Properties predicted by machine learning for materials that may not exist (not first-principles results)

YMg3Cu3B8Ir9 in P1 by ML-PBEsol -> compression modulus 210 GPa
amorphous Y0.63Hf0.16Zn0.11Nb0.1Ox by ML-r²SCAN (remark: a learned potential made the glass) -> zero-frequency dielectric constant 20.0
amorphous SiMgYOx (Si:Mg:Y = 76:20:4) by ML-r²SCAN (remark: a learned potential made the glass) -> predicted energy gap including band tails 4.56 eV
tetragonal BaY7AgS12(100) slab in No. 128 by ML-r2SCAN+rVV10 -> VBM depth below vacuum 5.27 eV
BBr2 in C2/c by ML-r²SCAN -> compression modulus 8.6 GPa
Pbcn Mo2C (010)/P-4m2 InGaP2 (112) [zincblende (110)] by ML-r2SCAN+rVV10 (remark: this method failed a lab check) -> work of separation (WoS) 2.72 J m⁻²
Hg0.375Cd0.25Mg0.375S/In0.75Ga0.25As0.375P0.625 heterojunction, pseudomorphic on InP(110) by ML-HSE06 + spin-orbit coupling (remark: this method failed a lab check) -> Ev(Hg0.375Cd0.25Mg0.375S) - Ev(In0.75Ga0.25As0.375P0.625) -1.04 eV
monoclinic Ca4Ta3O10(001) slab in No. 14 by ML-r2SCAN+rVV10 -> surface energy σ 1.26 J m⁻²
orthorhombic Y4BiSi2 in No. 63 by ML-r2SCAN+rVV10 -> Drude plasma frequency 1.84 eV
monoclinic SrLaScTe4(001) slab in No. 10, from the bulk band edges by ML-r2SCAN+rVV10 -> VBM depth below vacuum 2.84 eV
tetragonal Zr6NbAl2Re2Ag(001) slab in No. 123 by ML-r²SCAN -> ΔE_H* (r2SCAN) -0.83 eV
monoclinic Gd4Si3S12(100) slab in No. 14 by ML-r²SCAN -> VBM depth below vacuum 6.21 eV
P63/mmc Ru (0001) contact on I4122 CdAs2 (100) by ML-r2SCAN+rVV10 with HSE06 band edges (remark: this method failed a lab check) -> n-SBH -0.02 eV
orthorhombic ScTi2N3(011) slab in No. 71 by ML-r²SCAN -> E_vac − EF 2.74 eV
Ag (001) in contact with Ca-ended CaZrO3 (010) by ML-r2SCAN+rVV10 (remark: this method failed a lab check) -> interfacial cleavage energy 0.80 J m⁻²
SrSe in P63mc by ML-HSE06+D3 -> formation energy per atom -2.09 eV atom⁻¹